Surrogate-model predictions

- monoclinic ZrO2, single Fe atom replacing Zr adjacent to W at a site normally held by Zr: ML-estimated HSE06 (remark: shallow levels aren't counted) +1/0 transition level relative to the CBM (downward) 2.33 eV
- diamond (C), Be at a substitutional site next to vanadium at an interstitial site: ML-hybrid DFT (HSE06) binding energy (positive if they attract) (Be_C(0) + vanadium_i(+2) → Be_C–vanadium_i(+2)) 4.41 eV
- TiSi2 (Fddd), P_Ti–V_Ti pair, C54: ML-estimated r2SCAN kinetic barrier to long-range diffusion 3.64 eV
- alpha-quartz GeO2, Ga at a site normally held by Ge with substitutional Lu on the Ge site as its nearest neighbour: estimated HSE06 binding energy (positive if they attract) (Ga_Ge(-1) + Lu_Ge(-1) → Ga_Ge–Lu_Ge(-2)) -0.79 eV
- monoclinic HfO2, Mo_Hf-Na_i pair: ML-estimated HSE06 binding energy (positive if they attract) (between neutral defects) 1.47 eV
- α-SnO (P4/nmm), nearest-neighbor pair of phosphorus on the oxygen site and a Mg_Sn substitution: ML-estimated HSE06 binding energy when E_F lies at the conduction band's bottom -0.12 eV
- Ti, Ti-site Ca with an adjacent Ti vacancy, hcp: surrogate r2SCAN diffusion barrier 0.89 eV
- β-Si3N4, Al atom occupying a Si site next to an Al atom occupying a Si site: estimated HSE06 neutral complex dissociation energy 0.31 eV
- InGaAs2 (P-4m2), mobile interstitial Pt with charge 0, ordered zinc-blende: estimated r2SCAN migration barrier 0.63 eV
- wurtzite AlN, vanadium interstitial migration, triply positive: ML-r²SCAN migration barrier 2.01 eV
- hexagonal La2O3, single Si atom replacing La and a single As atom replacing La on neighbouring sites: surrogate HSE06 binding energy (positive if they attract) (between neutral defects) 1.14 eV
- 3C-SiC, substitutional Cr on the Si sublattice diffusing with a Si vacancy in the -1 charge state: ML-r2SCAN rate-limiting migration barrier 4.24 eV
- α-quartz SiO2, interstitial Br atom in charge state -1: estimated r2SCAN long-range migration barrier 0.22 eV
- zinc-blende InP, vacancy left by a missing P atom in the first coordination shell of an interstitial Ni atom: ML-estimated HSE06 (remark: shallow levels aren't counted) location of ε(0/-1) above the valence band edge 1.03 eV
- ZnO, Sn_Zn with a neighbouring V_Zn in charge state -2, wurtzite: ML-r2SCAN diffusion barrier 1.29 eV
- zinc-blende GaAs (F-43m), Li interstitial directly beside an extra F atom between lattice sites: ML-HSE06 binding energy at E_F = the conduction band's bottom 0.55 eV
- cuprite Cu2O, Sr_Cu-V_O complex: surrogate HSE06 E_B (neutral) 0.3 eV
- α-Al2O3, Br_O-Cr_i pair: estimated HSE06 (remark: shallow levels aren't counted) +2/+1 level, VBM-referenced 4.69 eV
- 2H-MoS2, extra, interstitial Be atom beside substitutional Zr on the Mo sublattice: surrogate HSE06 neutral binding energy 3.96 eV
- Hf0.5Zr0.5O2 in hafnia's polar orthorhombic form, with Hf and Zr in alternate (001) planes, La on Hf's site next to Sr on Zr's site: ML-estimated HSE06 (remark: shallow levels aren't counted) E(0/-1) − E_VBM 0.86 eV
- YF3 (Pnma), Sn_i in charge state 0, orthorhombic: surrogate HSE06 long-range migration barrier 0.71 eV
- rhombohedral perovskite LaAlO3, C substituting for O next to a vacancy on the O sublattice: ML-predicted HSE06 (remark: shallow levels aren't counted) +8/+6 ionization level above the VBM 1.32 eV
- c-BAs, one Cd atom in place of a host B atom adjacent to substitutional O on the As site: ML-HSE06 (remark: shallow levels aren't counted) transition level above valence band (0/-1) 1.26 eV
- MgO (Fm-3m), K on Mg's site next to a vacancy of Mg: ML-predicted HSE06 binding energy for K_Mg(+1) + v_Mg(0) → K_Mg–v_Mg(+1) 2.56 eV
- wurtzite GaN, interstitial C next to interstitial H: ML-estimated HSE06 (remark: shallow levels aren't counted) +3/+1 charge-state transition energy above the VBM 0.49 eV
- GaSb (F-43m), zirconium migration by the interstitial mechanism, zinc-blende, charge +1: ML-r2SCAN migration barrier 1.74 eV
- TiO2, mobile interstitial Zr [+2], rutile: surrogate r2SCAN long-range migration barrier 1.66 eV
- Si2N2O (Cmc21), migration of interstitial platinum, orthorhombic, charge +2: ML-estimated HSE06 migration barrier 0.95 eV
- GaP (F-43m), interstitial W atoms, q = +1, zinc-blende: ML-estimated r2SCAN migration barrier 1.2 eV
- InGaZnO4 (P2/m), Li on the Ga site beside Ca in place of one Ga atom, an ordered alloy: ML-estimated HSE06 binding energy (positive if they attract) (Fermi level at mid-gap) -0.38 eV
- diamond cubic Si (Fd-3m), F_Si-Be_i complex: surrogate HSE06 pair binding energy at total charge -1 2.12 eV
- monoclinic Ga2O3, Re on Ga's site next to Zn on Ga's site: ML-HSE06 (remark: shallow levels aren't counted) +2/+1 level relative to the VBM 1.87 eV